For ZnCl, the room-temperature ML-estimated effective electron mass is 0.34 m_e.